# Approximate values from a learned model (not first-principles results)

ML-r2SCAN+rVV10 gives Mo1 P1 Sn1 (P4/nmm, No. 129) a plasma frequency of 4.10 eV. ML-DFT-r2SCAN gives C1 P3 S4 Y8 (R-3m, No. 166) a plasma frequency of 4.32 eV. ML-r2SCAN, from the Fermi surface predicts that C1 N2 Sc3 (Immm, No. 71) has a mean plasma energy ħω_p of 4.02 eV. ML-DFT-r2SCAN gives Ca1 Mg2 Rh1 Y1 (P4/mmm, No. 123) a plasma frequency of 3.99 eV. ML-DFT-r2SCAN gives Al1 Ba1 Cu2 S3 Se1 (I222, No. 23) a plasma frequency of 1.67 eV. ML-DFT-r2SCAN predicts that LaCuAsF (P4/nmm) has a plasma frequency of 0.76 eV. ML-DFT-r2SCAN gives Ce1 La7 Li2 Zn6 (I4/mcm, No. 140) a plasma frequency of 1.99 eV. ML-DFT-r2SCAN predicts that Au3 Ga2 Zr2 (Cmcm, No. 63) has a plasma frequency of 2.99 eV. ML-DFT-r2SCAN gives Ba1 Ga2 (P4_2/mmc, No. 131) a plasma frequency of 2.66 eV. ML-r2SCAN+rVV10, from the Fermi surface gives C4 Co3 K2 Pt1 (Cmcm, No. 63) a mean plasma energy ħω_p of 2.39 eV. ML-DFT-r2SCAN gives Cu14 Ge1 Zn1 (Amm2, No. 38) a plasma frequency of 6.28 eV. ML-DFT-r2SCAN predicts that SrIn4Ga2 (Cmmm) has a plasma frequency of 5.89 eV. ML-r2SCAN+rVV10 predicts that Ba1 Ca1 I1 (P4/nmm, No. 129) has a plasma frequency of 1.59 eV. ML-DFT-r2SCAN gives Cu1 Ta5 (C2/m, No. 12) a plasma frequency of 4.80 eV. ML-DFT-r2SCAN predicts that Cr1 Cu5 Ir1 Zr2 (Cmmm, No. 65) has a plasma frequency of 2.80 eV. ML-DFT-r2SCAN gives SeRu2Al3 (Cmcm) a plasma frequency of 3.38 eV. ML-DFT-r2SCAN predicts that Sc2AlZnB8W4 (P63/mmc) has a plasma frequency of 3.11 eV. ML-DFT-r2SCAN gives Al3 B15 Ge2 Hf6 Ti10 V4 (P3, No. 143) a plasma frequency of 2.31 eV. ML-r2SCAN+rVV10, from the Fermi surface gives Fe4 Sb1 Y5 (I4/mmm, No. 139) a mean plasma energy ħω_p of 2.43 eV. ML-DFT-r2SCAN predicts that Ga2 Li1 Pt1 (Fm-3m, No. 225) has a plasma frequency of 7.55 eV. ML-DFT-r2SCAN predicts that Cu1 Ga1 Mg14 (P-6m2, No. 187) has a plasma frequency of 5.49 eV. ML-DFT-r2SCAN gives C1 O2 Se3 Y6 (C2/m, No. 12) a plasma frequency of 3.28 eV. ML-DFT-r2SCAN predicts that Pd6GeSe5 (Pba2) has a plasma frequency of 2.57 eV. ML-DFT-r2SCAN predicts that Al4 Au1 Cu1 (P4/mmm, No. 123) has a plasma frequency of 7.13 eV. ML-DFT-r2SCAN gives Ga1 Ni1 Pt1 (P2/m, No. 10) a plasma frequency of 4.91 eV. ML-DFT-r2SCAN predicts that La2 Ni2 Sc2 Y1 (C2/m, No. 12) has a plasma frequency of 2.45 eV. ML-DFT-r2SCAN gives Au3 Ge6 Ir1 Rh2 (P6mm, No. 183) a plasma frequency of 3.76 eV. ML-DFT-r2SCAN gives Au1 Ba1 La1 Si3 (P2/m, No. 10) a plasma frequency of 2.75 eV. ML-DFT-r2SCAN predicts that B12 Sc1 Y1 (Fm-3m, No. 225) has a plasma frequency of 5.21 eV. ML-DFT-r2SCAN gives Ce1 Si2 Ti2 (I4/mmm, No. 139) a plasma frequency of 2.24 eV. ML-DFT-r2SCAN gives OsRh3Ga4 (P4/mmm) a plasma frequency of 4.82 eV. ML-DFT-r2SCAN gives Sr2Ir4CuSn3 (P-4m2) a plasma frequency of 3.22 eV.